Surrogate-model predictions

Pm-3m TiTc(111) on Fm-3m LiCl(100) by estimated r2SCAN+rVV10 (remark: this method failed a lab check: work of separation) → separation work 0.73 J/m²
Pm-3m VTc(110) on Pnma ZrGe(010) by estimated r2SCAN+rVV10 → separation work 4 J/m²
D022 NbGa3(001) deposited on fcc Pd(110) by estimated r2SCAN+rVV10 → separation work 4.12 J/m²
CrB-type TaB(111) deposited on cubic LaS(100) by estimated r2SCAN+rVV10 → separation work 1.77 J/m²
R-3m KHoS2(0001) on F-43m AlAs(111)A by estimated r2SCAN+rVV10 → separation work 0.34 J/m²
cubic LaZn(110) deposited on cubic KCl(110) by estimated r2SCAN+rVV10 (remark: this method failed a lab check: work of separation) → separation work 0.47 J/m²
Pa-3 PdSb2(100) on Fd-3m HfMo2(111) by estimated r2SCAN+rVV10 → separation work 3.34 J/m²
tetragonal Mo2B(001) deposited on fcc Ac(100) by estimated r2SCAN+rVV10 → separation work 2.93 J/m²
cubic PbTe(110) deposited on orthorhombic Ag2SiO3(010) by estimated r2SCAN+rVV10 → separation work 0.97 J/m²
monoclinic Nb2Se(100) deposited on fcc Cu(100) by estimated r2SCAN+rVV10 → separation work 2.28 J/m²
tetragonal Hf3Ge2(111) deposited on orthorhombic LaRh(010) by estimated r2SCAN+rVV10 → separation work 2.37 J/m²
Au(111)/B-terminated Mo2B(001) by estimated r2SCAN+rVV10 (remark: this method has passed no lab check, and failed one on pairs that react) → ideal work of separation (W_sep) 2.79 J/m²
tetragonal SrGa4(103) deposited on fcc Al(110) by estimated r2SCAN+rVV10 → separation work 1.34 J/m²
F-43m ScNiBi(100) on Pnma LaAsTe(101) by estimated r2SCAN+rVV10 → separation work 1.22 J/m²
L10 MnPt(101) deposited on L21 Co2FeAl(100) by estimated r2SCAN+rVV10 → separation work 3.94 J/m²
cubic PbSe(100) deposited on tetragonal MgF2(100) by estimated r2SCAN+rVV10 → separation work 0.25 J/m²
hexagonal Zr5Al3C(10-10) deposited on fcc Pt(100) by estimated r2SCAN+rVV10 → separation work 5.93 J/m²
cubic Mo3Ge(110) deposited on rhombohedral GaF3(10-14) by estimated r2SCAN+rVV10 (remark: this method failed a lab check: work of separation) → separation work 1.66 J/m²
I4/mmm PbF4(001) on Pm-3m UO3(100) by estimated r2SCAN+rVV10 → separation work 0.61 J/m²
hexagonal Be(10-11) deposited on cubic Pd3Sn(110) by estimated r2SCAN+rVV10 → separation work 3.79 J/m²
Pm-3m NbIr3(100) on P-3m1 CaCd2As2(0001) by estimated r2SCAN+rVV10 (remark: this method failed a lab check: work of separation) → separation work 2.38 J/m²
Pm-3m YAg(110) on R-3m NaN3(01-12) by estimated r2SCAN+rVV10 (remark: this method failed a lab check: work of separation) → separation work 0.68 J/m²
tetragonal CdSiAs2(110) deposited on hexagonal LaSeF(10-12) by estimated r2SCAN+rVV10 → separation work 0.86 J/m²
anti-ThCr2Si2-type Gd2BiO2(001) deposited on orthorhombic Ir2Si(010) by estimated r2SCAN+rVV10 → separation work 3.37 J/m²
Co(0001) on Mo2C(111) (ζ-Fe2N structure) by estimated r2SCAN+rVV10 (remark: this method has passed no lab check, and failed one on pairs that react) → ideal work of separation (W_sep) 3.59 J/m²
hexagonal ZnO(0001)A deposited on hexagonal InGaO3(0001) by estimated r2SCAN+rVV10 → separation work 1.86 J/m²
Fd-3m ZnRh2O4(111) on P-3m1 HfS2(0001) by estimated r2SCAN+rVV10 → separation work 0.96 J/m²
Pm-3m TmMg(110) on Pm-3n Nb3Sn(110) by estimated r2SCAN+rVV10 → separation work 3.11 J/m²
Pm-3m TaIr3(110) on P63/mmc LaSeF(10-10) by estimated r2SCAN+rVV10 (remark: this method failed a lab check: work of separation) → separation work 1.14 J/m²
delafossite PtCoO2(0001) deposited on orthorhombic SrCO3(100) by estimated r2SCAN+rVV10 (remark: this method failed a lab check: work of separation) → separation work 1.66 J/m²
tetragonal MnIr(101) deposited on cubic ZrRh3(100) by estimated r2SCAN+rVV10 → separation work 4.66 J/m²
Fm-3m YSb(100) on Cmce LaOS(110) by estimated r2SCAN+rVV10 (remark: this method failed a lab check: work of separation) → separation work 0.79 J/m²